Estimates for ideal, clean interfaces

1. hexagonal WC(10-11)/orthorhombic CsO(010) stack: ML-estimated r2SCAN+rVV10 (remark: this method failed a lab check: work of separation) work of separation 2.4 J/m²
2. Sb(0001)/TaN-terminated Ta₂N(11−21) (ε-Fe2N structure): ML-estimated r2SCAN+rVV10 (remark: this method has passed no lab check, and failed one on pairs that react) work of separation 1.8 J/m²
3. cubic LaSn₃(100)/orthorhombic Ag₃PS₄(100) stack: ML-estimated r2SCAN+rVV10 (remark: this method failed a lab check: work of separation) work of separation 1.3 J/m²
4. α-Al(111)/hexagonal NdGa₂(0001) stack: ML-estimated r2SCAN+rVV10 work of separation 2.3 J/m²
5. bcc Nb(100)/orthorhombic SrSi₆N₈(100) stack: ML-estimated r2SCAN+rVV10 (remark: this method failed a lab check: work of separation) work of separation 3 J/m²
6. Pn-3m Cu2O(110) on Fm-3m Li2Se(110): ML-estimated r2SCAN+rVV10 work of separation 1.2 J/m²
7. cubic Laves phase ScNi₂(100)/rhombohedral PdCoO₂(0001) stack: ML-estimated r2SCAN+rVV10 work of separation 4.8 J/m²
8. cubic ZrMo₂(110)/B1 NaI(100) stack: ML-estimated r2SCAN+rVV10 (remark: this method failed a lab check: work of separation) work of separation 0.8 J/m²